TmSnZn [P-62m]
functional: ML-DFT (r2SCAN)
ρ(300 K): 44.2 μΩ cm